# Approximate values from a learned model for real and hypothetical materials (not calculations)

crystal	symmetry	theory	ε2^inter(2 eV)
Al4Zn3Ag2	P3m1	ML-r2SCAN	20.8
Ba2Pt4In3Bi	P-4m2	ML-r2SCAN	13.6
Ca2ZnPt4Ge3	P42/mnm	ML-r2SCAN	12.2
Ga2Zr2Sc2C	I4/mmm	ML-r2SCAN	20.2
Sr3VGa6Sn3Mo3S3	P4mm	ML-r2SCAN	17.6
Al3In12Bi2Te4	Pmm2	ML-r2SCAN+rVV10	27.8
GaRhV2	Immm	ML-r2SCAN	28.2
Ru2TiIn	P4/mmm	ML-r2SCAN	26.1